Fe3GaB2O9 in P2_1/c, T = 300 K by ML-r²SCAN+U -> Wigner coherence term as a percentage of total κ_L 8.5
ZnAu2F8 in I422, at 300 K by ML-r2SCAN -> Wigner coherence term as a percentage of total κ_L 15.3
K2Si2S5 in C2, T = 300 K by ML-r²SCAN+rVV10 -> Wigner coherence term as a percentage of total κ_L 32.3
PrCsSiSe4 in P2_1, T = 300 K by ML-r²SCAN+rVV10 -> Wigner coherence term as a percentage of total κ_L 13.2
GaIn6AlSe8 in Pmc2_1, T = 300 K by ML-r2SCAN -> Wigner coherence term as a percentage of total κ_L 6.0
BiBaIO6 in P312, T = 300 K by ML-r2SCAN -> Wigner coherence term as a percentage of total κ_L 8.2
NiCr2Mn4Te2O16 in Pm-3m, T = 300 K by ML-r²SCAN+U -> Wigner coherence term as a percentage of total κ_L 8.5
BeS (beryllium sulfide) in F-43m, T = 300 K by ML-r2SCAN -> Wigner coherence term as a percentage of total κ_L 0.2
PaDyO4 in I4_1/amd, T = 300 K by ML-r2SCAN -> Wigner coherence term as a percentage of total κ_L 5.6
GaCrZnO4 in C2/c, T = 300 K by ML-r²SCAN+U -> Wigner coherence term as a percentage of total κ_L 1.0
PbPoO3 in R3c, T = 300 K by ML-r2SCAN -> Wigner coherence term as a percentage of total κ_L 28.5
InMnAgS3 in Cm, T = 300 K by ML-r²SCAN+rVV10 -> Wigner coherence term as a percentage of total κ_L 7.3
MoGaFe2O6 in R3, T = 300 K by ML-r²SCAN+U -> Wigner coherence term as a percentage of total κ_L 4.3
Zn3Mn7Te28As9S2 in C2/m, T = 300 K by ML-r²SCAN+rVV10 -> Wigner coherence term as a percentage of total κ_L 18.2
InTlCl4 in I4_1/amd, T = 300 K by ML-r²SCAN+rVV10 -> Wigner coherence term as a percentage of total κ_L 33.0
YOBr in P4/nmm, at 300 K by ML-r2SCAN -> Wigner coherence term as a percentage of total κ_L 2.0